Predictions of a model fitted to DFT for materials that may not exist (not calculations).

formula	symmetry	theory	mean linear thermal expansion coefficient at 300 K from r2SCAN [10⁻⁶/K]
InO2	Pnnm	ML-r2SCAN, quasi-harmonic to first order	5.7